1. Pm-3m ThTe(100) on F-43m ZnTe(110), fit 2: ML-r2SCAN+rVV10 with HSE06 band edges (remark: this method failed a lab check) electron barrier 0.82 eV
2. CaAg2O4 (I41/a): ML-DFT (r2SCAN) static dielectric constant 11.4
3. orthorhombic Ru$_2$Si(010)/4H SiC(11$\bar{2}$0) interface: ML-r2SCAN+rVV10 (remark: this method failed a lab check) work of separation 3.70 J/m²
4. Sc5Ni2As (I4/mcm): ML-PBEsol + SOC phonon-limited resistivity at 300 K 155 μΩ cm
5. In$_x$Ga$_{1-x}$Sb (x = 0.4375)/Al$_x$Ga$_{1-x}$Sb (x = 0.9375) heterojunction on a (001) In$_{0.75}$Al$_{0.25}$As substrate: ML-HSE06 + SOC (remark: this method failed a lab check) hole barrier from the first layer into the second 0.57 eV
6. NaTa$_x$Sb$_{1-x}$O$_3$ (x = 0.25)/SrZr$_x$Ti$_{1-x}$O$_3$ (x = 0.25) heterojunction on a (001) LaScO$_3$ substrate: an ML model of a dielectric-dependent hybrid + SOC (remark: this method failed a lab check) hole barrier from the first layer into the second -0.48 eV
7. Ba8ZrTi4Pd3S24 (Pc): ML-r2SCAN+rVV10 hole mass 1.60 m_e
8. AlGaN$_2$(000$\bar{1}$)–YSn$_3$ interface: ML-r2SCAN with HSE06 band edges (remark: this method failed a lab check) electron barrier 1.65 eV
9. BaYB$_3$O$_7$ (Cmme, no. 67): ML-DFT (r2SCAN) (remark: without LO-TO splitting) highest zone-center phonon 1214 cm⁻¹
10. LaAl$_7$N$_8$ (Cm, no. 8), paired Al-on-La and La-on-Al antisites, charge: 0: ML-DFT (r2SCAN) energy to exchange two nearby atoms -0.69 eV
11. B$_{0.77}$Al$_{0.23}$O$_{1.39}$N$_{0.073}$ glass: ML-r2SCAN+rVV10 (remark: a learned potential made the glass) formation energy -2.57 eV/atom
12. W$_5$CuSn$_3$ (P6$_3$/mcm, no. 193): ML-r2SCAN+rVV10 formation energy 0.26 eV per atom